Approximate values from a learned model for possibly hypothetical materials (not simulated directly):

Calculations on Hf7ZrPd8Au48 (space group P212121, #19) with ML-DFT-r2SCAN (remark: probably metallic, and in good metals electrons carry most of the heat) yield a κL,min of 0.509 W/(m K).
Calculations on Ca3Sb2P6Ir9Os2 (space group C2/m, #12) with ML-DFT-r2SCAN yield an imaginary part of the interband dielectric function at 3 eV of 15.6.